Machine-learning estimates, not calculations

Q: What does ML-estimated HSE06 give for Al in place of one Zr atom next to substitutional C on the Zr sublattice in monoclinic ZrO2 in P21/c (remark: shallow levels aren't counted)?
A: The transition level above valence band (+2/+1) is 0.63 eV.

Q: What does ML-HSE06 give for the Ta_Ga-N_i pair in wurtzite GaN (remark: shallow levels aren't counted)?
A: The transition level above valence band (+1/0) is 2.87 eV.

Task: estimate the ML-estimated HSE06 result for a nearest-neighbor pair of an extra, interstitial Si atom and interstitial Cu in Si-I (remark: shallow levels aren't counted).
Answer: (0/-1) level measured from the valence band maximum 0.95 eV

Task: estimate the estimated HSE06 result for a complex of gallium on the silicon site and tin replacing a carbon atom in 4H-SiC (remark: shallow levels aren't counted).
Answer: ε(0/-1) referenced to the valence band edge 1.6 eV

Q: What does ML-estimated HSE06 give for Lu in place of one Si atom paired with substitutional Te on the O sublattice in zircon, ZrSiO4 (remark: shallow levels aren't counted)?
A: The transition level for +3/+1 relative to the VBM is 1.37 eV.

Q: What does surrogate HSE06 give for the Hf_Ce-N_O pair in ceria (CeO2) in Fm-3m (remark: shallow levels aren't counted)?
A: The transition level above valence band (+4/+3) is 1.44 eV.

Q: What does surrogate HSE06 give for Zn on the Si sublattice in the first coordination shell of one Al atom in place of a host Si atom in α-quartz SiO2 (remark: shallow levels aren't counted)?
A: The thermodynamic charge transition level (0/-1) from the valence band is 1.7 eV.

Task: estimate the ML-estimated HSE06 result for a nearest-neighbor pair of C substituting for O and C in place of one La atom in hexagonal La2O3 (remark: shallow levels aren't counted).
Answer: ε(-3/-5) referenced to the valence band edge 4.66 eV

Q: What does ML-HSE06 give for carbon replacing an oxygen atom next to potassium substituting for indium in bixbyite In2O3 (remark: shallow levels aren't counted)?
A: The position of the +4/+2 level above the VBM is 1.79 eV.

Q: What does estimated HSE06 give for the 1NN complex of N at a site normally held by O with one Ni atom in an interstitial position in cuprite Cu2O (remark: shallow levels aren't counted)?
A: The transition level above valence band (0/-1) is 1.59 eV.

Task: estimate the estimated HSE06 result for a vacancy of C next to interstitial Cl in diamond (remark: shallow levels aren't counted).
Answer: -1/-2 ionization level above the VBM 5.29 eV

Task: estimate the surrogate HSE06 result for Ti on the Si sublattice next to substitutional Sr on the Si site in β-Si3N4 in P63/m (remark: shallow levels aren't counted).
Answer: -2/-3 charge-state transition energy above the VBM 4.85 eV

Q: What does surrogate HSE06 give for a pair made of a Mo substitutional on Ga and a vanadium interstitial in beta-Ga2O3 in C2/m (remark: shallow levels aren't counted)?
A: The transition level above valence band (+1/0) is 3.74 eV.

Task: estimate the surrogate HSE06 result for Cd on Hf's site next to interstitial Li in monoclinic HfO2 (remark: shallow levels aren't counted).
Answer: transition level above valence band (0/-1) 0.85 eV

Q: What does ML-estimated HSE06 give for one B atom in place of a host Si atom paired with Ag substituting for Si at nearest-neighbour distance in Si2N2O in Cmc21 (remark: shallow levels aren't counted)?
A: The energy of the -2/-3 transition above the valence band top is 3.27 eV.

Task: estimate the ML-estimated HSE06 result for Ti on the Ga site paired with an extra, interstitial Be atom in zinc-blende GaAs in F-43m (remark: shallow levels aren't counted).
Answer: (+2/0) level measured from the valence band maximum 0.94 eV